Estimated by a model fitted to DFT

ML-predicted r²SCAN+rVV10 gives calcium hydride chloride (001)/calcium pyrotantalate (100) a separation work of 0.47 J m⁻².

ML-predicted r²SCAN+rVV10 gives zirconium diboride (11-20)/Hf3AlN(010) a separation work of 4.64 J m⁻².

ML-predicted r²SCAN+rVV10 gives LaPb3(100)/actinium(111) a separation work of 1.81 J m⁻².

ML-predicted r²SCAN+rVV10 gives Ti2AlC(0001)/cesium lead chloride (110) (remark: this method failed a lab check: work of separation) a separation work of 1.89 J m⁻².

ML-predicted r²SCAN+rVV10 gives tantalum dioxide (100)/SrCaSn(001) (remark: this method failed a lab check: work of separation) a separation work of 1.06 J m⁻².

ML-predicted r²SCAN+rVV10 gives Fm-3m Cu(111) on R-3m KTbS2(10-11) (remark: this method failed a lab check: work of separation) a separation work of 0.92 J m⁻².

ML-predicted r²SCAN+rVV10 gives tantalum disilicide (0001)/titanium diboride (0001) a separation work of 5.48 J m⁻².

ML-predicted r²SCAN+rVV10 gives Pm-3m Ba3SnO(100) on C2221 Y3TaO7(010) (remark: this method failed a lab check: work of separation) a separation work of 1.36 J m⁻².